Estimated by a model fitted to DFT

Crystal; Theory; Remark; Interfacial work of separation [J m-2]
AlTaO₄(010)/BaS(100) interface; ML-estimated r²SCAN+rVV10; -; 1.43
Cmcm YSi(111) on P6/mmm SrPd5(10-10); ML-estimated r²SCAN+rVV10; -; 3.77
Re(0001)/β-gallia-structured Ga₂O₃(100); ML-estimated r²SCAN+rVV10; this method failed a lab check: a work of adhesion's change between two substrates; 1.1
BaAg₅(10-10)/Ca₄P₂O(001) interface; ML-estimated r²SCAN+rVV10; this method failed a lab check: work of separation; 1.06
Cs(100)/HfN(100) interface; ML-estimated r²SCAN+rVV10; -; 0.39
body-centered cubic W(111)/Pr₂O₂Se(0001) interface; ML-estimated r²SCAN+rVV10; this method failed a lab check: work of separation; 2.08
TiN(001) on Li2O(110) (antifluorite structure); ML-estimated r²SCAN+rVV10; this method failed a lab check: a work of adhesion's change between two substrates; 0.89
Ni(111)/Al-terminated Ta₂AlC(0001); ML-estimated r²SCAN+rVV10; this method has passed no lab check, and failed one on pairs that react; 4.49
Ni₃S₂(10-11)/RuTe₂(100) interface; ML-estimated r²SCAN+rVV10; this method failed a lab check: work of separation; 0.84
Pb(111)/K-terminated KMgF₃(001); ML-estimated r²SCAN+rVV10; this method failed a lab check: a work of adhesion's change between two substrates; 0.23
ScAs(100)/Sc₂C(01-11) interface; ML-estimated r²SCAN+rVV10; -; 1.47
PtGe₂(101)/Na₂O(111) interface; ML-estimated r²SCAN+rVV10; this method failed a lab check: work of separation; 0.82
Ta(110)/WO₂(111); ML-estimated r²SCAN+rVV10; this method has passed no lab check, and failed one on pairs that react; 3.42
Cu₃Al(100)/ScVO₄(101) interface; ML-estimated r²SCAN+rVV10; this method failed a lab check: work of separation; 0.81
Pd₇Se₄(100)/ZrSi(010) interface; ML-estimated r²SCAN+rVV10; -; 2.75
A15 W(110)/Zr₂Ni(101) interface; ML-estimated r²SCAN+rVV10; -; 4.33
TiAlN₂(001) [rock salt (100)]/AlAs(110) interface; ML-estimated r²SCAN+rVV10; this method failed a lab check: work of separation; 1.22
FePd(001)/CaP(10-10) interface; ML-estimated r²SCAN+rVV10; this method failed a lab check: work of separation; 2.32
PdCu₃(110)/ZnF₂(101) interface; ML-estimated r²SCAN+rVV10; this method failed a lab check: work of separation; 0.87
LaCu₂(0001)/CaWO₄(001) interface; ML-estimated r²SCAN+rVV10; this method failed a lab check: work of separation; 1.12
Nb₅Si₃(101)/RuP₂(001) interface; ML-estimated r²SCAN+rVV10; this method failed a lab check: work of separation; 4.07
Ir(111) on Li2SiO3(100) (lithium metasilicate structure); ML-estimated r²SCAN+rVV10; this method failed a lab check: a work of adhesion's change between two substrates; 0.62
Sr(0001)/HfIr₃(111) interface; ML-estimated r²SCAN+rVV10; -; 2.52
Ta₂N(0001)/CoGa₃(111) interface; ML-estimated r²SCAN+rVV10; -; 4.14